Estimated by a model fitted to DFT

cubic BN, single Si atom replacing B in the first coordination shell of C substituting for N
functional: surrogate HSE06
remark: shallow levels aren't counted
+1/0 level relative to the VBM: 0.26 eV

CaF2 [Fm-3m], interstitial platinum diffusion, fluorite-type, charge 0
functional: estimated r2SCAN
energy barrier for diffusion (excluding formation): 1.06 eV

theta-Al2O3 [C2/m], As on Al's site next to Zn on Al's site
functional: ML-predicted HSE06
energy released by the reaction As_Al(+2) + Zn_Al(0) → As_Al–Zn_Al(+2): 0.14 eV

Ge [Fd-3m], Ta interstitial in charge state 0, diamond-cubic
functional: ML-predicted r2SCAN
migration barrier: 1.78 eV

wurtzite BeO, Nb on interstitial sites with charge +5
functional: ML-r2SCAN
migration energy: 2.76 eV

monoclinic ZrO2 [P21/c], S on O's site next to Zr on O's site
functional: ML-HSE06
remark: shallow levels aren't counted
E(+1/0) − E_VBM: 3.83 eV

diamond cubic Si, complex formed by substitutional Sn and the vanadium interstitial
functional: ML-HSE
binding energy Eb (positive if bound) for (Sn_Si-vanadium_i)^+2 from Sn_Si^0 + vanadium_i^+2: 0.13 eV

In0.5Ga0.5As, with In and Ga in alternate (001) planes (the real alloy is mostly random), C_As-Hf_In pair
functional: ML-HSE06
binding energy (Fermi level at mid-gap): 0.37 eV

monoclinic HfO2, Al occupying one Hf site adjacent to Lu on the Hf sublattice
functional: ML-HSE06
binding energy for E_F pinned at the conduction band's bottom: -0.01 eV

cubic Y2O3, Si at a site normally held by Y as a nearest neighbour of an interstitial Li atom
functional: ML-predicted HSE06
binding energy associated with Si_Y(-1) + Li_i(0) → Si_Y–Li_i(-1): 1.35 eV

beta-Ga2O3 [C2/m], one Mo atom in place of a host Ga atom next to the S_O substitutional defect
functional: ML-predicted HSE06
remark: shallow levels aren't counted
thermodynamic charge transition level (+6/+5) from the valence band: 0.48 eV

4H-SiC, nearest-neighbor pair of interstitial iron and gold substituting for carbon
functional: surrogate HSE06
energy lowering upon pairing, Au_C(0) + Fe_i(+1) → Au_C–Fe_i(+1): 1.36 eV

rutile GeO2, nearest-neighbor pair of a H interstitial and In replacing a Ge atom
functional: surrogate HSE06
binding energy (positive if they attract) (In_Ge(0) + H_i(+1) → In_Ge–H_i(+1)): 0.29 eV

rutile TiO2 [P42/mnm], B in place of one Ti atom paired with a Ti vacancy
functional: ML-predicted HSE06
stabilization energy of the pair in B_Ti(0) + v_Ti(0) → B_Ti–v_Ti(0): 0.69 eV

cuprite Cu2O, Fe on Cu's site next to Ga on O's site
functional: surrogate HSE06
pair binding energy for a Fermi level at the conduction band's bottom: 0.73 eV

bixbyite In2O3, first-neighbour pair formed by the Be_In substitutional defect and an interstitial F atom
functional: ML-predicted HSE06
complex binding energy for total charge -2: -0.22 eV